Estimates for ideal, clean interfaces

crystal  method  remark  work of separation [J/m²]
P6₃/mmc Ho(0001) on a P6₃/mmc Pm(0001) substrate  ML-r2SCAN+rVV10  -  2.25
V(110) on CaTiO3(001) (orthorhombic perovskite structure)  ML-r2SCAN+rVV10  this method failed a lab check: a work of adhesion's change between two substrates  2.52
Pm3̄m YbPd(110) on a Pm3̄m LaZn(110) substrate  ML-r2SCAN+rVV10  -  2.06
I4/mcm W₅Si₃(110) on an I4/mcm Ir₃Si(101) substrate  ML-r2SCAN+rVV10  -  4.99
R-3c MgCO3(10-14) on R-3m BaGeF6(01-12)  ML-r2SCAN+rVV10  -  0.77
P4/nmm PaAs2(001) on Pm-3m NdCd(111)  ML-r2SCAN+rVV10  -  1.84
I4/m Ta₄N₅(100) on a P4̄m2 InGaAs₂(100) [zincblende (110)] substrate  ML-r2SCAN+rVV10  this method failed a lab check: work of separation  1.37
I4/mmm In(110) on P4/mbm Hf3Si2(100)  ML-r2SCAN+rVV10  -  2.4
Pm-3n V3Sb(100) on Fm-3m ZrN(100)  ML-r2SCAN+rVV10  -  2.86
I4/mmm SrGa₄(101) on a Fm3̄m PtSn₂(111) substrate  ML-r2SCAN+rVV10  -  1.29
Fd-3m ScNi2(111) on Pnnm CaBr2(110)  ML-r2SCAN+rVV10  this method failed a lab check: work of separation  0.73
Pnnm CuSe₂(101) on an Ima2 Ba₂In₂O₅(100) substrate  ML-r2SCAN+rVV10  this method failed a lab check: work of separation  1.26
R3̄m As(0001) on a F4̄3m BP(100) substrate  ML-r2SCAN+rVV10  this method failed a lab check: work of separation  1.7
P6₃/mmc Co(101̄0) on a P3̄m1 NiTe₂(0001) substrate  ML-r2SCAN+rVV10  -  1.95
I4/m Nb₅Se₄(110) on a Fd3̄m Ge(111) substrate  ML-r2SCAN+rVV10  this method failed a lab check: work of separation  1.2
Cmcm ZrSi₂(001) on a P6₃/mmc SrIn₂P₂(0001) substrate  ML-r2SCAN+rVV10  this method failed a lab check: work of separation  1.61
Fm3̄m Co₂MnGa(110) on a Fm3̄m Pd(110) substrate  ML-r2SCAN+rVV10  -  4.47
Ba(110) coating on RuO₂(101)  ML-r2SCAN+rVV10  this method has passed no lab check, and failed one on pairs that react  2.75
R3̄m Th₃N₄(011̄5) on a F4̄3m AlP(110) substrate  ML-r2SCAN+rVV10  -  1.42
Fd3̄m MgCu₂(100) on a P4/nmm PbBrF(001) substrate  ML-r2SCAN+rVV10  this method failed a lab check: work of separation  0.5
Cmcm NaAlF4(010) on Cmcm MgTi2O5(001)  ML-r2SCAN+rVV10  -  0.77
Fm-3m Au(110) on Cmcm Fe3Al2Si4(010)  ML-r2SCAN+rVV10  -  3.01
Fm3̄m TiN(100) on a P2₁/c NdPO₄(001) substrate  ML-r2SCAN+rVV10  this method failed a lab check: work of separation  1.23
Rh(001) coating on WO₂(111)  ML-r2SCAN+rVV10  this method has passed no lab check, and failed one on pairs that react  2.42
Fm3̄m Th(100) on a Fd3̄m LiZn(100) substrate  ML-r2SCAN+rVV10  -  1.81
Fm3̄m Au(100) on a P6₃/mmc AuSn(101̄0) substrate  ML-r2SCAN+rVV10  -  1.77
P3221 SiO2(01-11) on P-4m2 Si3Ge(112) [diamond structure (110)]  ML-r2SCAN+rVV10  -  1.89
P4/mmm TiAl(110) on a Fm3̄m TaN(100) substrate  ML-r2SCAN+rVV10  -  2.58
R-3c LaCuO3(01-12) on Pnma CaTiO3(100)  ML-r2SCAN+rVV10  this method failed a lab check: work of separation  1.28
Pm3̄m YZn(111) on a Cmcm HfSi₂(010) substrate  ML-r2SCAN+rVV10  -  2.85
Pm3̄m TmAu(110) on a P3̄m1 Ge₂As₂Te₅(0001) substrate  ML-r2SCAN+rVV10  this method failed a lab check: work of separation  1.64
Fm-3m LaBi(100) on P42/nmc HgI2(001)  ML-r2SCAN+rVV10  this method failed a lab check: work of separation  0.61